ML estimates for possibly hypothetical materials:

ML-r²SCAN run on ZnONi in P3m1, trigonal finished: electrical resistivity times electron MFP = 23 ×10⁻¹⁶ Ω m²
ML-r²SCAN run on ZnZr₄S₈ in R3̄m, rhombohedral finished: electrical resistivity times electron MFP = 28 ×10⁻¹⁶ Ω m²
ML-r²SCAN run on LaAu4In3 in P4/mmm finished: electrical resistivity times electron MFP = 13 ×10⁻¹⁶ Ω m²
ML-r²SCAN run on Cu₃Mg₂Ag in Cmmm, orthorhombic finished: electrical resistivity times electron MFP = 9 ×10⁻¹⁶ Ω m²
ML-r²SCAN run on Ta2PtSi2 in C2/m finished: electrical resistivity times electron MFP = 45 ×10⁻¹⁶ Ω m²
ML-r²SCAN+rVV10 run on PbSn₂Se₃ in P3̄m1, trigonal finished: electrical resistivity times electron MFP = 498 ×10⁻¹⁶ Ω m²
ML-r²SCAN run on RhSn4 in P21/c finished: electrical resistivity times electron MFP = 23 ×10⁻¹⁶ Ω m²
ML-r²SCAN run on Ni5Ge in Cmmm finished: electrical resistivity times electron MFP = 9 ×10⁻¹⁶ Ω m²
ML-r²SCAN run on Y₄AsTe₃ in Cmmm, orthorhombic finished: electrical resistivity times electron MFP = 26 ×10⁻¹⁶ Ω m²
ML-r²SCAN+U run on Y2In2Ir3O12 in I4mm finished: electrical resistivity times electron MFP = 71 ×10⁻¹⁶ Ω m²
ML-r²SCAN+rVV10 run on Mg₂AlBi in P2₁/m, monoclinic finished: electrical resistivity times electron MFP = 25 ×10⁻¹⁶ Ω m²
ML-r²SCAN run on Zn₁₁In₃Ga₉Ag₃ in R3̄, rhombohedral finished: electrical resistivity times electron MFP = 14 ×10⁻¹⁶ Ω m²
ML-r²SCAN+rVV10 run on Sr₃Zn₂Sb₂As₂ in C2/m, monoclinic finished: electrical resistivity times electron MFP = 167 ×10⁻¹⁶ Ω m²
ML-r²SCAN run on Zr₄In₂ON in P3̄m1, trigonal finished: electrical resistivity times electron MFP = 20 ×10⁻¹⁶ Ω m²
ML-r²SCAN run on SbMg₂Zn₉ in R3̄m, rhombohedral finished: electrical resistivity times electron MFP = 15 ×10⁻¹⁶ Ω m²
ML-r²SCAN run on PdRu₃B₄ in Cmcm, orthorhombic finished: electrical resistivity times electron MFP = 16 ×10⁻¹⁶ Ω m²
ML-r²SCAN run on Mg₃Sn₂ in P4/mbm, tetragonal finished: electrical resistivity times electron MFP = 17 ×10⁻¹⁶ Ω m²
ML-r²SCAN run on ScZrIr6 in P4/mmm finished: electrical resistivity times electron MFP = 7 ×10⁻¹⁶ Ω m²
ML-r²SCAN run on Ba₂YMg₆Zn₄Ge₆ in Cm, monoclinic finished: electrical resistivity times electron MFP = 42 ×10⁻¹⁶ Ω m²
ML-r²SCAN run on GdCu₃ in Pm3̄m, cubic finished: electrical resistivity times electron MFP = 14 ×10⁻¹⁶ Ω m²
ML-r²SCAN run on Sc₆Ni₂Ga in Im3̄m, cubic finished: electrical resistivity times electron MFP = 30 ×10⁻¹⁶ Ω m²
ML-r²SCAN run on Zr₄MgN₂ in Cmcm, orthorhombic finished: electrical resistivity times electron MFP = 23 ×10⁻¹⁶ Ω m²
ML-r²SCAN run on Si₃CuPt₂Ga₃ in P6̄2m, hexagonal finished: electrical resistivity times electron MFP = 16 ×10⁻¹⁶ Ω m²
ML-r²SCAN run on Zr₂RhCu in P2₁/m, monoclinic finished: electrical resistivity times electron MFP = 19 ×10⁻¹⁶ Ω m²